# Values estimated by a neural network for possibly hypothetical materials (not calculations)

Formula	Theory	Remark	W_sep [J/m2]
Zn(0001) on OsB2(210) (ruthenium diboride structure)	ML-r²SCAN+rVV10	this method failed a lab check	2.02
TiSi2 (001) (C54 type)–Rh (111) interface	ML-r²SCAN+rVV10	this method failed a lab check	5.18
SiO2 (101) (α-cristobalite type)–CuZn (110) interface	ML-r²SCAN+rVV10	this method failed a lab check	0.25
La(111) on LiTaO3(11−20) (lithium niobate structure)	ML-r²SCAN+rVV10	this method failed a lab check	1.95
B-type pentoxide-structured Ta2O5 (100)–Ca (001) interface	ML-r²SCAN+rVV10	this method failed a lab check	1.90
Ti-ended 211 MAX-structured Ti2SnC (0001)–Os (0001) interface	ML-r²SCAN+rVV10	this method failed a lab check	5.93
Pb(111) on MoB(112) (α-MoB structure)	ML-r²SCAN+rVV10	this method failed a lab check	1.68
Si-ended caesium chloride-structured RuSi (111)–TiAl (101) interface	ML-r²SCAN+rVV10	this method failed a lab check	3.46
Ti-ended 211 MAX-structured Ti2AlC (0001)–Os (0001) interface	ML-r²SCAN+rVV10	this method failed a lab check	6.13
N-ended TaN (0001) (tungsten carbide type)–RuAl (110) interface	ML-r²SCAN+rVV10	this method failed a lab check	4.17
rutile-structured RuO2 (110)–Cu3Au (111) interface	ML-r²SCAN+rVV10	this method failed a lab check	1.78
Tl(0001) on Si3N4(10−10) (β-silicon nitride structure)	ML-r²SCAN+rVV10	this method failed a lab check	1.14